Within ML-r2SCAN+rVV10, fcc Cu(110) on top of trigonal Ti3O(0001) (remark: this method failed a lab check) is found to have a work of interfacial separation of 4.06 J m⁻².